| Formula | Space group | Theory | Mean plasma frequency [eV] |
|---|---|---|---|
| Np2PSe | R-3m | ML-r2SCAN+rVV10, from the Fermi surface | 2.58 |